# Estimates from a network trained on simulations for possibly hypothetical materials

[ML-r2SCAN] largely disordered La/a-Al₂O₃ (remark: a learned potential made the glass): W_sep (unrelaxed) = 3.7 J m-2
[ML-r2SCAN] SrPb/a-HfO₂, with 7 interfacial O atoms per nm² (remark: a learned potential made the glass): W_sep (unrelaxed) = 3.1 J m-2
[ML-r2SCAN] CoV/a-SiO₂ (remark: a learned potential made the glass): W_sep (unrelaxed) = 1.5 J m-2
[ML-r2SCAN] Sn₃W/a-SiO₂ (remark: a learned potential made the glass): W_sep (unrelaxed) = 0.1 J m-2
[ML-r2SCAN] crystalline Ir₃ScC₄/a-HfO₂, with 2 interfacial O atoms per nm² (remark: a learned potential made the glass): W_sep (unrelaxed) = 3.3 J m-2
[ML-r2SCAN] Cr₃Ni/a-ZrO₂ (remark: a learned potential made the glass): W_sep (unrelaxed) = 2.9 J m-2
[ML-r2SCAN] Ti₃Sb/a-HfO₂ (remark: a learned potential made the glass): W_sep (unrelaxed) = 2.3 J m-2
[ML-r2SCAN] crystalline Ti₃PdC₄/a-Al₂O₃ (remark: a learned potential made the glass): W_sep (unrelaxed) = 1.3 J m-2
[ML-r2SCAN] crystalline Ti₃Nb/a-Al₂O₃, with 4.5 interfacial O atoms per nm² (remark: a learned potential made the glass): W_sep (unrelaxed) = 2.9 J m-2
[ML-r2SCAN] Ag₃Ta/a-Al₂O₃ (remark: a learned potential made the glass): W_sep (unrelaxed) = 0.7 J m-2
[ML-r2SCAN] Ir3Sb on amorphous Al2O3 (remark: a learned potential made the glass): W_sep (unrelaxed) = 0.4 J m-2
[ML-r2SCAN] crystalline TaPd on amorphous ZrO2 with 7 O/nm² between them (remark: a learned potential made the glass): W_sep (unrelaxed) = 3.2 J m-2
[ML-r2SCAN] Ti₃Mn/a-Al₂O₃ (remark: a learned potential made the glass): W_sep (unrelaxed) = 3.7 J m-2
[ML-r2SCAN] Au₃Ru/a-HfSiO₄, with 2 interfacial O atoms per nm² (remark: a learned potential made the glass): W_sep (unrelaxed) = 1.0 J m-2
[ML-r2SCAN] ZrSr/a-ZrO₂ (remark: a learned potential made the glass): W_sep (unrelaxed) = 3.1 J m-2
[ML-r2SCAN] Re₃Ba/a-Al₂O₃ (remark: a learned potential made the glass): W_sep (unrelaxed) = 1.7 J m-2
[ML-r2SCAN] Cd₃Y/a-SiO₂ (remark: a learned potential made the glass): W_sep (unrelaxed) = 0.8 J m-2
[ML-r2SCAN] crystalline HfAlN₂/a-HfSiO₄, with 2 interfacial O atoms per nm² (remark: a learned potential made the glass): W_sep (unrelaxed) = 3.0 J m-2
[ML-r2SCAN] crystalline Ni₃Tc/a-HfSiO₄, with 4.5 interfacial O atoms per nm² (remark: a learned potential made the glass): W_sep (unrelaxed) = 1.4 J m-2
[ML-r2SCAN] Pt on amorphous SiO2 (remark: a learned potential made the glass): W_sep (unrelaxed) = 0.4 J m-2
[ML-r2SCAN] Pb₃Ba/a-HfSiO₄ (remark: a learned potential made the glass): W_sep (unrelaxed) = 1.2 J m-2
[ML-r2SCAN] V₃Cr/a-HfO₂ (remark: a learned potential made the glass): W_sep (unrelaxed) = 3.4 J m-2
[ML-r2SCAN] crystalline Al3TaN4 on amorphous Al2O3 (remark: a learned potential made the glass): W_sep (unrelaxed) = 2.3 J m-2
[ML-r2SCAN] crystalline HfMoN₂/a-Al₂O₃, with 4.5 interfacial O atoms per nm² (remark: a learned potential made the glass): W_sep (unrelaxed) = 4.2 J m-2
[ML-r2SCAN] crystalline IrC/a-ZrO₂, with 7 interfacial O atoms per nm² (remark: a learned potential made the glass): W_sep (unrelaxed) = 2.7 J m-2
[ML-r2SCAN] crystalline HfLu/a-ZrO₂ (remark: a learned potential made the glass): W_sep (unrelaxed) = 5.1 J m-2
[ML-r2SCAN] crystalline Hf₃V/a-HfSiO₄ (remark: a learned potential made the glass): W_sep (unrelaxed) = 3.3 J m-2
[ML-r2SCAN] crystalline MoWC2 on amorphous Al2O3 (remark: a learned potential made the glass): W_sep (unrelaxed) = 1.0 J m-2
[ML-r2SCAN] Sc₃Hf/a-HfO₂ (remark: a learned potential made the glass): W_sep (unrelaxed) = 4.2 J m-2
[ML-r2SCAN] AuPd on amorphous ZrO2 (remark: a learned potential made the glass): W_sep (unrelaxed) = 0.9 J m-2
[ML-r2SCAN] Ta3Sb on amorphous Al2O3 (remark: a learned potential made the glass): W_sep (unrelaxed) = 0.7 J m-2
[ML-r2SCAN] crystalline SbN/a-Al₂O₃, with 7 interfacial O atoms per nm² (remark: a learned potential made the glass): W_sep (unrelaxed) = 2.4 J m-2